# Surrogate-model predictions for known or invented materials

ML-r2SCAN+rVV10 predicts that TaVO5(010) grown on KLaTe2(0001) (remark: this method failed a lab check) has an ideal work of separation (W_sep) of 0.39 J/m².
ML-r2SCAN+rVV10 gives Ni3Sn4(100) grown on Sr3V2O8(0001) (remark: this method failed a lab check) an ideal work of separation (W_sep) of 1.07 J/m².
ML-r2SCAN+rVV10 predicts that CsF(100) grown on InF3(10-14), coincidence cell 2 (remark: this method failed a lab check) has an ideal work of separation (W_sep) of 0.58 J/m².
ML-r2SCAN+rVV10 gives BiO2(001) grown on cubic perovskite SrGeO3(100) (remark: this method failed a lab check) an ideal work of separation (W_sep) of 1.50 J/m².
ML-r2SCAN+rVV10 predicts that Pm-3m KMgF3(100) on R3m InSe(0001) (remark: this method failed a lab check) has an ideal work of separation (W_sep) of 0.30 J/m².
ML-r2SCAN+rVV10 gives trigonal La2O3(0001) grown on Ta(110) (remark: this method failed a lab check) an ideal work of separation (W_sep) of 2.20 J/m².
ML-r2SCAN+rVV10 gives cubic CuI(110) grown on orthorhombic CsPbBr3(010) (remark: this method failed a lab check) an ideal work of separation (W_sep) of 0.27 J/m².
ML-r2SCAN+rVV10 gives MoP(10-10) grown on Te(10-10) (remark: this method failed a lab check) an ideal work of separation (W_sep) of 0.73 J/m².
ML-r2SCAN+rVV10 predicts that Cu2ZnSiTe4(001) grown on AuSn(10-10) (remark: this method failed a lab check) has an ideal work of separation (W_sep) of 0.83 J/m².
ML-r2SCAN+rVV10 gives KBr(100) grown on Ba2TiO4(001) (remark: this method failed a lab check) an ideal work of separation (W_sep) of 0.44 J/m².
ML-r2SCAN+rVV10 gives VIr3(111) grown on Au(111), coincidence cell 2 (remark: this method failed a lab check) an ideal work of separation (W_sep) of 3.38 J/m².
ML-r2SCAN+rVV10 predicts that NiTiO3(0001) grown on La2SiO5(010) (remark: this method failed a lab check) has an ideal work of separation (W_sep) of 1.31 J/m².
ML-r2SCAN+rVV10 predicts that ZrN(100) grown on YF3(010) (remark: this method failed a lab check) has an ideal work of separation (W_sep) of 0.71 J/m².
ML-r2SCAN+rVV10 gives rhombohedral BaTiO3(11-20) grown on Ca3BiN(110), coincidence cell 2 (remark: this method failed a lab check) an ideal work of separation (W_sep) of 0.95 J/m².
ML-r2SCAN+rVV10 gives Mg3Sb2(01-11) grown on ZnO(0001)B, coincidence cell 2 (remark: this method failed a lab check) an ideal work of separation (W_sep) of 1.89 J/m².
ML-r2SCAN+rVV10 predicts that I4/mmm In(101) on F-43m LiZnN(110) (remark: this method failed a lab check) has an ideal work of separation (W_sep) of 1.11 J/m².